ML-HSE06 predicts that Mo2InNaO8 (space group P21/m) has an estimated energy band gap of 4.51 eV. ML-HSE06 predicts that La23Se32 (space group P1) has an estimated energy band gap of 0.10 eV. ML-HSE06 predicts that CsClF2 (space group R-3m) has an estimated energy band gap of 5.28 eV. ML-HSE06 gives VSb2O5 (space group Pnma) an estimated energy band gap of 3.58 eV. ML-HSE06 gives ZnK3F5 (space group I4/mcm) an estimated energy band gap of 6.77 eV. ML-DD-r²SCANH with spin-orbit coupling gives Sc3BiS6 (space group P21/m) an estimated energy band gap of 2.23 eV. ML-HSE06 predicts that BiKP4O12 (space group Pm) has an estimated energy band gap of 6.41 eV. ML-HSE06 predicts that UNa2Sb2S6 (space group C2/m) has an estimated energy band gap of 2.21 eV. an ML model of an optimally tuned hybrid with spin-orbit coupling gives NH6AsO4 (space group I-42d) an estimated energy band gap of 8.44 eV. ML-HSE06 gives Sc4TaGa2Ge (space group R3m) an estimated energy band gap of 0.00 eV. ML-HSE06 gives Zr16AlLu15O56 (space group R-3m) an estimated energy band gap of 4.66 eV. ML-HSE06 gives K3NaW2O8 (space group C2/c) an estimated energy band gap of 6.56 eV. ML-HSE06 gives CdFe4P4O16 (space group P-1) an estimated energy band gap of 1.87 eV. ML-HSE06 gives GdO(NO3) (space group P-421m) an estimated energy band gap of 4.83 eV. ML-HSE06 gives Co2Fr3H9 (space group P63/mmc) an estimated energy band gap of 3.66 eV. ML-HSE06 gives HgSiTe3 (space group P21/c) an estimated energy band gap of 1.39 eV.